an ML model of a dielectric-dependent hybrid + SOC gives the K0.5Ag0.5TaO3/BaSn0.5Ge0.5O3 interface (substrate: SrZr0.5Sn0.5O3(001)) (remark: this method failed a lab check) a valence-band offset (K0.5Ag0.5TaO3 minus BaSn0.5Ge0.5O3) of 0.14 eV.

ML-r2SCAN predicts that Nb6Ni16Si7 G phase (remark: without LO-TO splitting) has a top zone-centre optical mode of 464 cm^-1.

ML-r2SCAN gives Ca1 Cd1 Hf2 O6 in Pmc21 an electron band mass of 0.48 m0.

ML-r2SCAN predicts that Ga2 O13 Zr5 in P21/c has a shear modulus G of 78 GPa.